Estimates for ideal, clean interfaces

| compound | method | remark | result |
|---|---|---|---|
| Mo$_{3}$B$_{2}$ (110) [P4/mbm]/ZrW$_{2}$ (110) [Fd$\bar{3}$m] | surrogate r²SCAN+rVV10 | - | separation work 6.12 J/m^2 |
| BP (110) [F$\bar{4}$3m]/Ca$_{3}$SnO (110) [Pm$\bar{3}$m] | surrogate r²SCAN+rVV10 | - | separation work 1.01 J/m^2 |
| CdS (110) [F$\bar{4}$3m]/MgTiO$_{3}$ (10$\bar{1}$4) [R$\bar{3}$] | surrogate r²SCAN+rVV10 | - | separation work 0.49 J/m^2 |
| Cu (110) [Fm$\bar{3}$m]/TmOI (001) [P4/nmm] | surrogate r²SCAN+rVV10 | this method failed a lab check: work of separation | separation work 0.62 J/m^2 |
| BaSe (100) [Fm$\bar{3}$m]/CaBr$_{2}$ (100) [Pnnm] | surrogate r²SCAN+rVV10 | - | separation work 0.19 J/m^2 |
| Hf (0001) [P6$_{3}$/mmc]/VRh$_{3}$ (110) [Pm$\bar{3}$m] | surrogate r²SCAN+rVV10 | - | separation work 5.27 J/m^2 |
| MgGeO$_{3}$ (110) [C2/c]/Ba$_{2}$ZnO$_{3}$ (001) [C2/c] | surrogate r²SCAN+rVV10 | - | separation work 1.34 J/m^2 |
| Im-3m Mo(110) on P63/mmc AuSn(10-10) | surrogate r²SCAN+rVV10 | - | separation work 2.85 J/m^2 |
| NbIr$_{3}$ (110) [Pm$\bar{3}$m]/Ga$_{2}$AsP (112) [P$\bar{4}$m2] [zincblende (110)] | surrogate r²SCAN+rVV10 | this method failed a lab check: work of separation | separation work 3.69 J/m^2 |
| TaSe$_{3}$ (001) [P2$_{1}$/m]/SmRh (100) [Pm$\bar{3}$m] | surrogate r²SCAN+rVV10 | - | separation work 2.35 J/m^2 |
| AlN (0001)A [P6$_{3}$mc]/MgSiAs$_{2}$ (100) [I$\bar{4}$2d] | surrogate r²SCAN+rVV10 | - | separation work 3.65 J/m^2 |
| Fm-3m GeTe(111) on C2/m AlNbO4(001) | surrogate r²SCAN+rVV10 | - | separation work 0.34 J/m^2 |
| Pd$_{7}$Se$_{4}$ (010) [P2$_{1}$2$_{1}$2]/Ta$_{2}$O$_{5}$ (100) [C2/c] | surrogate r²SCAN+rVV10 | this method failed a lab check: work of separation | separation work 0.73 J/m^2 |
| Im-3m K(110) on Pnma Ru2Si(010) | surrogate r²SCAN+rVV10 | - | separation work 1.23 J/m^2 |
| SrRuO$_{3}$ (100) [Pnma]/CdSe (110) [F$\bar{4}$3m] | surrogate r²SCAN+rVV10 | this method failed a lab check: work of separation | separation work 0.97 J/m^2 |
| Au(001) on KBr(110) (rock salt structure) | surrogate r²SCAN+rVV10 | this method failed a lab check: a work of adhesion's change between two substrates | ideal work of separation (W$_{sep}$) 0.49 J/m^2 |
| TaN (10$\bar{1}$0) [P$\bar{6}$2m]/Nb$_{3}$Sn (110) [Pm$\bar{3}$n] | surrogate r²SCAN+rVV10 | - | separation work 4.78 J/m^2 |
| Imma Zn2SnO4(001) [spinel (100)] on Pm-3m RbCaF3(100) | surrogate r²SCAN+rVV10 | - | separation work 1.27 J/m^2 |
| P63/mmc La(0001) on Pnnm CrB4(001) | surrogate r²SCAN+rVV10 | - | separation work 3.29 J/m^2 |
| Fm-3m TaN(100) on I4/mcm Fe2B(001) | surrogate r²SCAN+rVV10 | - | separation work 3.12 J/m^2 |
| Ni$_{2}$Si (101) [Pnma]/Ta$_{2}$B (101) [I4/mcm] | surrogate r²SCAN+rVV10 | - | separation work 4.63 J/m^2 |
| Ag (111) [Fm$\bar{3}$m]/AgTcO$_{4}$ (112) [I4$_{1}$/a] | surrogate r²SCAN+rVV10 | this method failed a lab check: work of separation | separation work 0.83 J/m^2 |
| ScSe (100) [Fm$\bar{3}$m]/SrSb$_{2}$O$_{6}$ (10$\bar{1}$2) [P$\bar{3}$1m] | surrogate r²SCAN+rVV10 | this method failed a lab check: work of separation | separation work 2.16 J/m^2 |
| C2/m Ga4GeO8(001) on R-3m SrNiF6(11-20) | surrogate r²SCAN+rVV10 | - | separation work 0.87 J/m^2 |
| Mg (10$\bar{1}$1) [P6$_{3}$/mmc]/PtSi (100) [Pnma] | surrogate r²SCAN+rVV10 | - | separation work 2.47 J/m^2 |
| Fd-3m LaPt2(111) on P-3m1 HfS2(0001) | surrogate r²SCAN+rVV10 | this method failed a lab check: work of separation | separation work 1.5 J/m^2 |
| LaCd (111) [Pm$\bar{3}$m]/C (0001) [P6$_{3}$/mmc] | surrogate r²SCAN+rVV10 | - | separation work 0.84 J/m^2 |
| BaS (100) [Fm$\bar{3}$m]/AlInP$_{2}$ (001) [P$\bar{4}$m2] [zincblende (100)] | surrogate r²SCAN+rVV10 | - | separation work 0.68 J/m^2 |
| LaCuO$_{3}$ (10$\bar{1}$4) [R$\bar{3}$c]/LaRhO$_{3}$ (001) [Pnma] | surrogate r²SCAN+rVV10 | this method failed a lab check: work of separation | separation work 3.15 J/m^2 |
| Zr (0001) [P6$_{3}$/mmc]/GeSb$_{2}$Te$_{4}$ (0001) [R$\bar{3}$m] | surrogate r²SCAN+rVV10 | this method failed a lab check: work of separation | separation work 1.94 J/m^2 |
| Sr(001) on C(111) (diamond structure) | surrogate r²SCAN+rVV10 | this method failed its lab check | ideal work of separation (W$_{sep}$) 1.25 J/m^2 |
| SrO$_{2}$ (001) [I4/mmm]/Al$_{2}$O$_{3}$ (100) [C2/m] | surrogate r²SCAN+rVV10 | - | separation work 0.48 J/m^2 |